Machine-learning estimates, not calculations

Task: estimate the ML-estimated r²SCAN+rVV10 result for the Re(10-11)/Cu2HgGeS4(103) interface (remark: this method failed a lab check: work of separation).
Answer: separation work 3.01 J/m^2

Q: What does ML-estimated r²SCAN+rVV10 give for the BaNb4O6(001)/ZrSi2(010) interface?
A: The separation work is 1.98 J/m^2.

Q: What does ML-estimated r²SCAN+rVV10 give for the NbPd3(112)/Bi2O3(010) interface (remark: this method failed a lab check: work of separation)?
A: The separation work is 1.51 J/m^2.

Q: What does ML-estimated r²SCAN+rVV10 give for the Mo3Si(110)/zinc-blende BN(110) interface (remark: this method failed a lab check: work of separation)?
A: The separation work is 2.44 J/m^2.

Task: estimate the ML-estimated r²SCAN+rVV10 result for the InBi(001)/P2O5(100) interface (remark: this method failed a lab check: work of separation).
Answer: separation work 0.21 J/m^2

Task: estimate the ML-estimated r²SCAN+rVV10 result for I4/m Nb5Se4(100) on P21/m Ta2Se3(10-1).
Answer: separation work 0.61 J/m^2

Task: estimate the ML-estimated r²SCAN+rVV10 result for the Sb2Te(0001)/Cr(111) interface.
Answer: separation work 2.46 J/m^2

Task: estimate the ML-estimated r²SCAN+rVV10 result for the BaI2(001)/CaI2(0001) interface.
Answer: separation work 0.15 J/m^2